Compound; Theory; Remark; Work of separation [J/m²]
orthorhombic SrBi2Ta2O9 (100)/tetragonal SnO2 (100); ML-r²SCAN+rVV10; this method failed a lab check; 1.81
rhombohedral AgScO2 (01-12)/L-Mg2NF (001); ML-r²SCAN+rVV10; this method failed a lab check; 1.14
P63/mmc WS2(0001) on Fm-3m CaS(100); ML-r²SCAN+rVV10; this method failed a lab check; 0.35
monoclinic Ta2Te3 (20-1)/full-Heusler Co2FeGa (100), fit 4; ML-r²SCAN+rVV10; this method failed a lab check; 1.59
rhombohedral perovskite LaCuO3 (01-12)/kesterite-type Cu2ZnGeTe4 (100), fit 2; ML-r²SCAN+rVV10; this method failed a lab check; 1.97
orthorhombic Pd2B (101)/tetragonal CuInS2 (110); ML-r²SCAN+rVV10; this method failed a lab check; 1.36
Im-3m Li(100) on F-43m AlP(100), fit 2; ML-r²SCAN+rVV10; this method failed a lab check; 2.07
zinc-blende BN (100)/trigonal PtS2 (0001); ML-r²SCAN+rVV10; this method failed a lab check; 0.56
cubic Cs2TeCl6 (110)/t-ZrO2 (100); ML-r²SCAN+rVV10; this method failed a lab check; 0.43
cubic SnTe (110)/rhombohedral InBO3 (10-14); ML-r²SCAN+rVV10; this method failed a lab check; 0.61
R-3m CdCN2(11-20) on F-43m HfPdSn(110); ML-r²SCAN+rVV10; this method failed a lab check; 2.04
hexagonal Ti (0001)/tetragonal BaTe2 (101); ML-r²SCAN+rVV10; this method failed a lab check; 2.60